Estimates for ideal, clean interfaces

I4/mmm TaNi2 (001)/Pm-3m Fe4N (100) junction by surrogate r2SCAN+rVV10 → work of separation 4.7 J/m²
P-3m1 Ni2In3 (01-11)/Pm-3n V3Si (100) junction by surrogate r2SCAN+rVV10 → work of separation 2.9 J/m²
Fm-3m Cu(111) on Pm-3n Cr3Si(110) by surrogate r2SCAN+rVV10 → work of separation 3.9 J/m²
I4/mcm Ta5Si3 (110)/I4_1/amd Sn (110) junction by surrogate r2SCAN+rVV10 → work of separation 2.9 J/m²
R-3c Al2O3 (0001)/Fm-3m Li2S (111) junction by surrogate r2SCAN+rVV10 → work of separation 1.7 J/m²
Fm-3m LiI (100)/Pnma SrSnO3 (010) junction by surrogate r2SCAN+rVV10 → work of separation 1.3 J/m²
P-6m2 TaN (10-10)/I4/mmm Ba2PbO4 (001) junction by surrogate r2SCAN+rVV10 (remark: this method failed a lab check: work of separation) → work of separation 1.2 J/m²
Fm-3m PbS(111) on P21/m V2O5(001) by surrogate r2SCAN+rVV10 → work of separation 0.5 J/m²
I-42d MgSiAs2 (001)/P4/nmm PbClF (001) junction by surrogate r2SCAN+rVV10 → work of separation 0.5 J/m²
Pm-3n Nb3Ge (100)/I4/mmm In (001) junction by surrogate r2SCAN+rVV10 → work of separation 2.6 J/m²
P2_1/c Bi2O3 (010)/I-42d CuGaS2 (101) junction by surrogate r2SCAN+rVV10 → work of separation 0.4 J/m²
Amm2 BaTiO3 (100)/P4_2/nmc ZrO2 (001) junction by surrogate r2SCAN+rVV10 → work of separation 1.7 J/m²
P-62m TaN (11-20)/I-42m Cu2HgSiTe4 (001) junction by surrogate r2SCAN+rVV10 (remark: this method failed a lab check: work of separation) → work of separation 0.8 J/m²
P-6m2 TaN(10-10) on P-3m1 Ba5Nb4O15(0001) by surrogate r2SCAN+rVV10 (remark: this method failed a lab check: work of separation) → work of separation 0.5 J/m²
Pnma HfSi (110)/F-43m ZnTe (110) junction by surrogate r2SCAN+rVV10 (remark: this method failed a lab check: work of separation) → work of separation 1 J/m²
P63/mmc NiSb(10-10) on Pm-3m Ti3InN(111) by surrogate r2SCAN+rVV10 → work of separation 2.4 J/m²